Rough figures, taken from calculations and perturbed at random

Formula; Symmetry; Case; Theory; Remark; Result
rhombohedral AlLaO3; R-3c; oxygen divacancy; approximate HSE06; -; pair binding energy for (Va_O-Va_O) (q = +4) formed from Va_O (q = +2) + Va_O (q = +2) (positive means attraction) 0.02 eV
MgO; Fm-3m; vacancy of Mg next to interstitial H; approximate HSE06; -; pair binding energy for (Va_Mg-H_i) (q = 0) formed from Va_Mg (q = -1) + H_i (q = +1) (positive means attraction) 2.69 eV
α-quartz SiO2; -; hydrogen at an interstitial site paired with zirconium replacing silicon; approximate HSE06; -; (+1/-1) charge transition level above the VBM 5.07 eV
monoclinic HfO2; -; scandium replacing hafnium paired with nitrogen replacing oxygen; approximate HSE06; -; (+1/-2) charge transition level above the VBM 2.4 eV
tetragonal rutile SnO2; -; hydrogen at an interstitial site paired with tantalum replacing tin; approximate HSE06; -; pair binding energy for n-type limit, E_F = E_c (positive means attraction) -0.17 eV
monoclinic ZrO2; -; interstitial oxygen paired with tantalum replacing zirconium; approximate HSE06; Ta_Zr–O_i(-2) is lower with its parts further apart; pair binding energy for (Ta_Zr-O_i) (q = -2) formed from Ta_Zr (q = 0) + O_i (q = -2) (positive means attraction) -0.25 eV
hexagonal GaN; -; indium replacing gallium paired with fluorine replacing nitrogen; approximate HSE06; -; pair binding energy for (F_N-In_Ga) (q = +2) formed from F_N (q = +2) + In_Ga (q = 0) (positive means attraction) 0.05 eV
La2O3; P-3m1; diffusion of interstitial helium, hexagonal, net charge 0; approximate r²SCAN; The lowest form's or the saddle's largest moves, in the smaller cell and then in HSE06, add up to over 0.8 Å, so HSE06's value is less sure; ΔE_m for migration in the (0 0 1) plane 0.93 eV
wurtzite BeO; P63mc; F on O's site next to a vacancy of Be; approximate HSE06; -; pair binding energy for neutral defects (positive means attraction) 8.33 eV
sapphire (Al2O3); -; hydrogen at an interstitial site paired with yttrium replacing aluminum; approximate HSE06; -; pair binding energy for p-type limit, E_F = E_v (positive means attraction) 0.02 eV
YOF; R-3m; diffusion of interstitial nickel, rhombohedral, net charge 0; approximate HSE06; -; ΔE_m for migration in the (0 0 1) plane 0.79 eV
diamond cubic Si; Fd-3m; lithium at an interstitial site paired with a silicon vacancy; approximate HSE06; -; pair binding energy for (Va_Si-Li_i) (q = +1) formed from Va_Si (q = 0) + Li_i (q = +1) (positive means attraction) 0.59 eV
β-Si3N4; P63/m; P on Si's site; approximate HSE06; -; (+1/-1) charge transition level above the VBM 4.12 eV
zinc-blende GaAs; F-43m; copper replacing gallium; approximate HSE06; -; (-1/-2) charge transition level above the VBM 0.37 eV
β-Ga2O3; C2/m; nitrogen replacing oxygen; approximate HSE06; -; (+2/+1) charge transition level above the VBM 0.97 eV
HfSiO4; I4_1/amd; diffusion of the F_O-Va_O complex, zircon-type, singly positive; approximate r²SCAN; -; 3D migration barrier 4.09 eV
C; Fd-3m; B on C's site next to S on C's site; approximate HSE06; -; pair binding energy for E_F = E_v + E_g/2 (positive means attraction) 2.84 eV
ZnGaInO4; P2/m; vacant oxygen site paired with aluminum replacing gallium, compositionally ordered alloy; approximate HSE06; -; pair binding energy for E_F = E_v + E_g/2 (positive means attraction) 0.18 eV
GeO2; P3121; Si migration by the interstitial mechanism, α-quartz, charge +4; approximate r²SCAN; The lowest form's or the saddle's largest moves, in the smaller cell and then in HSE06, add up to over 0.8 Å, so HSE06's value is less sure; E_m along [0 0 1] 1.35 eV
TiC; Fm-3m; diffusion of interstitial hydrogen, rock-salt; approximate r²SCAN; -; 3D migration barrier 0.62 eV
ordered Hf0.5Zr0.5O2; Pc; diffusion of interstitial indium, ordered ferroelectric, triply positive; approximate HSE06; r2SCAN's barrier changed by +0.40 eV from the smaller supercell to the larger, so it may not be converged in the cell's size; E_m along [1 0 0] 2.29 eV
tetragonal SnO; -; vacant oxygen site paired with potassium replacing tin; approximate HSE06; at or just beyond a band edge in HSE06; (+1/-1) charge transition level above the VBM 0.73 eV
bixbyite In2O3; -; hydrogen at an interstitial site paired with carbon replacing oxygen; approximate HSE06; -; pair binding energy for (C_O-H_i) (q = +1) formed from C_O (q = +2) + H_i (q = +1) + 2 e⁻ (positive means attraction) 0.88 eV
Ge-I; -; substitutional bismuth paired with substitutional boron; approximate HSE06; -; pair binding energy for neutral defects (positive means attraction) 1.49 eV